Crystal; Symmetry; Theory; Elastic constant C12 [GPa]
Ag1 Dy1 Ni1 O6 W1; P21, #4; ML-r²SCAN+U; 123
Pd4GaSn; Pnma; ML-r2SCAN; 137
I6 Mg1 Zn2; P42/mnm, #136; ML-r2SCAN; 14
Ba3 F2 N5 Ta2; I4/mmm, #139; ML-r2SCAN; 100
Y5 Zn4 Zr1; P4/mmm, #123; ML-r2SCAN; 44
Au1 Ir5 V4; P4/mmm, #123; ML-r2SCAN; 111
F6 Te1 V1; R-3, #148; ML-r²SCAN+U; -5
Al1 O6 Rh1 Sm2; P21/c, #14; ML-r2SCAN; 170
Mg1 Ti2 Zn1; P4mm, #99; ML-r2SCAN; 24
C4 Hf3 Zr1; Cmmm, #65; ML-r2SCAN; 111
ThCr2Si2-type ScCo2Si2; -; ML-r2SCAN; 120
TiPd8; I4/mmm; ML-r2SCAN; 107
Pd2AuGa2; P4/mbm; ML-r2SCAN; 132
Au1 B1 Ta4; P4/mcc, #124; ML-r2SCAN; 168
Au1 Hf3 Mo2; P4/mmm, #123; ML-r2SCAN; 134
N1 Na2 Nb1 O2 Ti1; P-4m2, #115; ML-r2SCAN; 77
MgMnRh4Pd2; P4/mmm; ML-r2SCAN; 122
Al3 Ba1 Si1; P4/mmm, #123; ML-r2SCAN; 39
Cd1 Hg1 Se2; R-3m, #166; ML-r2SCAN; 32
Na2IrO3; P-1; ML-r2SCAN; 67
Bi1 Ga1 Mn2 O6; R3, #146; ML-r2SCAN; 141
SrMnSiO5; Cmce; ML-r²SCAN+U; 79
C3H3PbMnO6; P213, #198; ML-r²SCAN+U+rVV10 and HSE06; 20
Ga4 Ni4 Sr3; I-43m, #217; ML-r2SCAN; 50
La3Pt2Zn4; C2/m; ML-r2SCAN; 70
Mg(BF4)2; C2/c; ML-r²SCAN+rVV10; 9
As3 Te1 Zr4; P63/mmc, #194; ML-r2SCAN; 74
Ca8CuIr2; C2/m; ML-r2SCAN; 22
Ba1 Mg1 Ni1 Sn2 Sr1; Pnma, #62; ML-r2SCAN; 23
Ca1 F6 Se1; P1, #1; ML-r²SCAN+U; 6
CaAuF4; I4/mcm; ML-r2SCAN; 63
Ag2 Ba1 Ga28 La1 Sc8; R-3m, #166; ML-r2SCAN; 54